Values estimated by a neural network for real and hypothetical materials (not simulated directly):

ML-r2SCAN run on BaIr₃ [P6₃/mmc] finished: sunlight absorbed by an opaque piece = 42.9 %
ML-r2SCAN run on Ni₃Ga₂Ge [P6/mmm] finished: interband ε2 (1 eV) = 26.1
ML-r2SCAN+rVV10 run on Br₂Se [R3m] finished: vibrational free energy (100 K) = 9.7 meV/atom
ML-r2SCAN+rVV10 run on W(110) on O-ended PdCoO2(0001) (delafossite structure) (remark: this method failed a lab check) finished: work of adhesion (at most twice the metal's surface energy) = 4.64 J/m²
ML-r2SCAN run on Y₂RhAg [P2₁/m] finished: interband ε2 (0.5 eV) = 61
ML-r2SCAN+rVV10 run on C₂Cu₄Ba₂F₂O₆S₂ [P2₁/c] finished: hydrostatic bulk modulus = 59 GPa
ML-r2SCAN with HSE06's shift run on amorphous Ga57Ag43 oxide (remark: a learned potential made the glass; this method failed a lab check) finished: refractive index at 633 nm = 2.082
ML-r2SCAN run on Ca₃Au₂As [P3̄m1] finished: width of hyperbolic range = 0.000 eV
ML-r2SCAN+rVV10 run on Ba₂Bi₂Se₅ [P3̄m1] finished: highest longitudinal phonon frequency at gamma = 191 cm-1
ML-r2SCAN+rVV10 run on C₄H₁₄MoN₂S₄ [P1̄], for T = 300 K finished: lattice thermal conductivity (c) = 1.38 W/(m K)
ML-r2SCAN+U run on Sc3CoRhO6 [P-1] finished: vibrational free energy (100 K) = 61.8 meV/atom
ML-r2SCAN run on Y₅Ga₅AgAu [P6̄2c] finished: longitudinal sound speed = 4.49 km/s
ML-r2SCAN+rVV10 run on amorphous Ni42Bi34Ti24 oxide (remark: a learned potential made the glass) finished: mean coordination of the cations = 5.19
ML-r2SCAN run on Mg3TiNi12 [P4/mmm] finished: interband ε2 (0.75 eV) = 57
ML-r2SCAN run on Ni8Al2P [P2/m] finished: interband ε2 (2 eV) = 17.5
ML-r2SCAN run on SrLa8Hf7ZrCu7 [P4/mmm] finished: rms Fermi velocity = 3.09 ×10⁵ m/s